Estimates, from a fitted model

# ML-estimated thermal conductivity κ [W m⁻¹ K⁻¹]; ML-estimated mean atomic volume [Å³]; ML-estimated highest zone-center phonon frequency [meV]
NbNd2 = 8.7, 27.9, 19.6
Tl0.001SPb0.999 = 2.36, 26.1, 7.74
NaGdTe2 = 1.42, 32.0, 19.8
Si3P4 = 12.0, 19.05, 66.5
CsBaAlF6 = 1.34, 16.79, 76.9
BeSiP2 = 65, 16.54, 76.0
GdNO4 (Pcca, no. 54) = 2.95, 12.22, 163
Eu3Co5O12 = 5.7, 11.31, 87.2
Sc0.31Yb1.69Si2O7 = 3.99, 12.34, 129
Ge0.79Sn0.21S = 0.98, 21.7, 40.2
Ba0.16Sr0.84SnO3 = 3.30, 13.26, 93.9
Sr3In4O9 = 3.42, 14.52, 80.5
Ca3BAs3 = 2.58, 24.0, 105
BGe3TeS3 = 1.46, 22.3, 85.4
AgSe = 2.35, 22.7, 24.9
MnS3F = 2.08, 19.33, 69.7
Rb2EuI4 = 0.77, 48.2, 15.2
Cs2Tl9Se13Cl9 = 0.382, 30.6, 34.0
Cs1.8Rb1.2Bi2I6Cl3 = 0.194, 41.7, 26.9
Al0.13In0.87P = 11.8, 24.7, 48.9
Cd0.6Hg0.4Te = 1.03, 33.7, 19.5
RbZnCl3 = 0.72, 28.2, 38.8
Ca0.68Sr0.32F2 = 4.02, 14.39, 45.3
ordered InSb0.125P0.875 = 11.8, 26.4, 40.2